Machine-learning estimates, not calculations

{"compound": "P63/mmc V2AlC(0001) on Fd-3m YNi2(111)", "method": "ML-estimated r2SCAN+rVV10", "work of separation [J/m²]": 3.7}
{"compound": "Ta2C(01-11) deposited on V2O5(001)", "method": "ML-estimated r2SCAN+rVV10", "remark": "this method failed a lab check: work of separation", "work of separation [J/m²]": 2.9}
{"compound": "Cu2ZnGeSe4(101) deposited on BaO2(001)", "method": "ML-estimated r2SCAN+rVV10", "work of separation [J/m²]": 0.4}
{"compound": "FePt(001) deposited on HfTe3(001)", "method": "ML-estimated r2SCAN+rVV10", "work of separation [J/m²]": 2.2}
{"compound": "ThNi2(0001) deposited on Ti2Se(010)", "method": "ML-estimated r2SCAN+rVV10", "work of separation [J/m²]": 3.6}
{"compound": "Pd5B2(201) deposited on NbC(100)", "method": "ML-estimated r2SCAN+rVV10", "work of separation [J/m²]": 2.2}
{"compound": "P4/mbm Nb3Si2(110) on Pnma MoGe2(001)", "method": "ML-estimated r2SCAN+rVV10", "work of separation [J/m²]": 4.3}
{"compound": "P4/nmm TaMoN(001) on P212121 KAs(001)", "method": "ML-estimated r2SCAN+rVV10", "remark": "this method failed a lab check: work of separation", "work of separation [J/m²]": 0.5}
{"compound": "P63/mmc Re(10-11) on Pnnm Pd2B(101)", "method": "ML-estimated r2SCAN+rVV10", "work of separation [J/m²]": 4.8}
{"compound": "P21212 Pd7Se4(100) on Pm-3n Nb3Au(100)", "method": "ML-estimated r2SCAN+rVV10", "work of separation [J/m²]": 4.1}
{"compound": "Zr(0001) in contact with orthorhombic perovskite-structured LaScO3(001)", "method": "ML-estimated r2SCAN+rVV10", "remark": "this method failed a lab check: a work of adhesion's change between two substrates", "work of separation [J/m²]": 2.1}
{"compound": "Fm-3m Al(110) on P4/nmm LaSF(101)", "method": "ML-estimated r2SCAN+rVV10", "remark": "this method failed a lab check: work of separation", "work of separation [J/m²]": 0.8}
{"compound": "I4/mmm XeF2(101) on P3121 Te(10-10)", "method": "ML-estimated r2SCAN+rVV10", "work of separation [J/m²]": 0.2}
{"compound": "Na(111) deposited on BaAg5(0001)", "method": "ML-estimated r2SCAN+rVV10", "work of separation [J/m²]": 1.3}
{"compound": "Bi2Ir2O7(100) deposited on Po(100)", "method": "ML-estimated r2SCAN+rVV10", "work of separation [J/m²]": 0.7}
{"compound": "Cu3Al(001) deposited on AgBr(100)", "method": "ML-estimated r2SCAN+rVV10", "remark": "this method failed a lab check: work of separation", "work of separation [J/m²]": 1.3}